Surrogate-model predictions

Calculations on a Se dopant on a Si site adjacent to a Cl dopant on a C site in zinc-blende SiC with estimated hybrid DFT (HSE06) yield a binding energy E_b (positive means attraction) for (Cl_{C}-Se_{Si})^3+ from Cl_{C}^2+ + Se_{Si}^+ of 0.35 eV. Calculations on a Sn dopant on a Sc site adjacent to a Sn dopant on a Sc site in bixbyite Sc2O3 with ML-estimated hybrid DFT (HSE06) yield a binding energy E_b (positive means attraction) for (Sn_{Sc}-Sn_{Sc})^0 from Sn_{Sc}^- + Sn_{Sc}^+ of 0.41 eV. With ML-hybrid DFT (HSE06), we obtain for B on Hf's site next to N on O's site in monoclinic HfO2 (space group P21/c) (remark: shallow levels aren't counted) a (4+/5+) defect level above the top of the valence band of 0.49 eV. With surrogate hybrid DFT (HSE06), we obtain for a Se dopant on an O site adjacent to an O antisite on the Sr site in tetragonal SrTiO3 (space group I4/mcm) a binding energy E_b (positive means attraction) for (O_{Sr}-Se_{O})^2+ from O_{Sr}^2+ + Se_{O}^0 of 1.36 eV. With ML-hybrid DFT (HSE06), we obtain for a Mn interstitial adjacent to a Si dopant on a Sn site in alpha-SnO (space group P4/nmm) a binding energy E_b (positive means attraction) for neutral pair from neutral constituents of 0.5 eV. With ML-predicted hybrid DFT (HSE06), we obtain for an Y dopant on a Zr site adjacent to a Fe dopant on a Zr site in monoclinic ZrO2 (space group P2_1/c) (remark: shallow levels aren't counted) a (+/2+) defect level above the top of the valence band of 0.17 eV. Calculations on interstitial Y (Y_{i}) diffusion in GaN (space group P6_3mc) (wurtzite, q=+3) with estimated hybrid DFT (HSE06) yield a migration barrier of 1.66 eV. With estimated hybrid DFT (HSE06), we obtain for a Cu interstitial adjacent to a Hf dopant on an Al site in alpha-Al2O3 a binding energy E_b (positive means attraction) for (Hf_{Al}-Cu_{i})^3+ from Hf_{Al}^+ + Cu_{i}^2+ of -0.7 eV.